Estimated by a model fitted to DFT

formula, symmetry, system, method, remark, result
4H-carborundum, -, In–O defect pair (In_C–O_i), estimated HSE06 hybrid DFT, -, association energy for neutral defects (energy released on pairing) 0.89 eV
m-zirconium(IV) oxide, -, N–vacancy defect pair (N_O–V_Zr), surrogate HSE06 hybrid DFT, shallow levels aren't counted, (3+/+) level relative to the valence band maximum 1.99 eV
cubic yttrium sesquioxide, #206, Zn–Cu defect pair (Zn_Y–Cu_i), ML-estimated HSE06 hybrid DFT, shallow levels aren't counted, (2+/+) level relative to the valence band maximum 0.86 eV
GaP (gallium monophosphide), -, "vanadium hopping between interstitial positions, q = +3", surrogate r2SCAN meta-GGA, -, migration barrier 1.43 eV
HfZrO4 (hafnium zirconate), #7, "Cu–W defect pair (Cu_Zr–W_Hf), ordered alloy structure", ML-estimated HSE06 hybrid DFT, -, association energy for (Cu_Zr-W_Hf)[-] from Cu_Zr[2-] + W_Hf[+] (energy released on pairing) 1.3 eV
ZnO (zinc monoxide), -, "Ga hopping between interstitial positions, q = +1", estimated r2SCAN meta-GGA, -, migration barrier 0.83 eV
rutile GeO2, P42/mnm, As on O's site next to Ta on Ge's site, surrogate HSE06 hybrid DFT, shallow levels aren't counted, (6+/4+) level relative to the valence band maximum 0.59 eV
quartz (silicon(IV) oxide), #154, K–vacancy defect pair (K_Si–V_O), ML-predicted HSE06 hybrid DFT, shallow levels aren't counted, (-/2-) level relative to the valence band maximum 5.06 eV
monoclinic HfO2, P21/c, As on Hf's site next to interstitial Li, surrogate HSE06 hybrid DFT, -, association energy for (As_Hf-Li_i)[2+] from As_Hf[+] + Li_i[+] (energy released on pairing) 0.25 eV
AlN (aluminium nitride), -, "Ru hopping between interstitial positions, q = +4", ML-estimated r2SCAN meta-GGA, -, migration barrier 2.52 eV
cuprite (red copper oxide), -, Si–Mn defect pair (Si_O–Mn_i), ML-estimated HSE06 hybrid DFT, shallow levels aren't counted, donor ionization energy (+/0) 0.38 eV
diamond cubic Si, Fd-3m, Al on Si's site next to interstitial N, ML-predicted HSE06 hybrid DFT, -, "association energy for p-type limit, EF = Ev (energy released on pairing) 1.15 eV"
β-gallium sesquioxide, -, Li–W defect pair (Li_Ga–W_Ga), estimated HSE06 hybrid DFT, shallow levels aren't counted, (2+/+) level relative to the valence band maximum 0.55 eV
C (carbon), #227, Be–H defect pair (Be_i–H_i), estimated HSE06 hybrid DFT, shallow levels aren't counted, acceptor ionization energy (0/-) 5.06 eV
GaAs (gallium monoarsenide), -, Ge–Co defect pair (Ge_Ga–Co_i), ML-estimated HSE06 hybrid DFT, shallow levels aren't counted, (2+/0) level relative to the valence band maximum 1.23 eV
alpha-Al2O3, R-3c, "Si on Al's site next to interstitial vanadium (V, which isn't a vacancy)", surrogate HSE06 hybrid DFT, shallow levels aren't counted, (2-/3-) level relative to the valence band maximum 7.97 eV
tetragonal SrTiO3, I4/mcm, Ag on Sr's site next to interstitial O, surrogate HSE06 hybrid DFT, shallow levels aren't counted, (-/3-) level relative to the valence band maximum 2.26 eV
GaN (gallium mononitride), -, C–Ga defect pair (C_N–Ga_N), surrogate HSE06 hybrid DFT, shallow levels aren't counted, (-/2-) level relative to the valence band maximum 3.18 eV
rutile titanium(IV) oxide, -, Li–vacancy defect pair (Li_Ti–V_Ti), ML-estimated HSE06 hybrid DFT, -, association energy for neutral defects (energy released on pairing) 0.7 eV
bixbyite diindium trioxide, #206, "V_O-mediated N_O diffusion, q = +3", surrogate r2SCAN meta-GGA, -, migration barrier 1.48 eV
MgO (magnesium monoxide), -, B–Nb defect pair (B_Mg–Nb_Mg), ML-HSE06 hybrid DFT, -, association energy for (B_Mg-Nb_Mg)[2+] from B_Mg[+] + Nb_Mg[+] (energy released on pairing) 0.5 eV
rutile SnO2, P42/mnm, Ni on Sn's site next to interstitial H, estimated HSE06 hybrid DFT, -, association energy for (Ni_Sn-H_i)[+] from Ni_Sn[0] + H_i[+] (energy released on pairing) 0.43 eV
α-tin(II) oxide, #129, Cd–Ge defect pair (Cd_Sn–Ge_Sn), estimated HSE06 hybrid DFT, -, association energy for neutral defects (energy released on pairing) 0.1 eV
hafnon (hafnium(IV) silicate), -, vacancy–vacancy defect pair (V_Si–V_Si), ML-estimated HSE06 hybrid DFT, shallow levels aren't counted, (4-/5-) level relative to the valence band maximum 3.63 eV